Properties predicted by machine learning for materials that may not exist (not simulated directly).

Crystal  Method  Remark  Conduction-band offset (second layer minus the first layer) [eV]
Si0.4375Ge0.5625/Si0.78125Ge0.21875 heterojunction (substrate: Si(001))  ML-HSE06 + SOC  this method failed a lab check  -0.13
AlAs0.875Sb0.125/In0.6875Al0.3125As0.0625P0.9375 on InP(001)  ML-HSE06 + SOC  this method failed a lab check  0.02